Surrogate-model predictions

Ga_{i} migration in garnet Y3Al5O12 (q=+3) was studied in estimated DFT (r2SCAN), where its migration barrier equals 0.87 eV.